# Approximate values from a learned model (not first-principles results)

Within ML-DFT (r2SCAN), a neutral Ba vacancy defect (VBa) in BaGe4O9 (C2, #5) (Ba-rich conditions) is found to have a formation enthalpy of 11.92 eV.
GaN(10-10) with a ZrSi2 overlayer was studied in ML-r²SCAN with HSE06 band edges (remark: this method failed a lab check), where its n-type SBH equals 0.74 eV.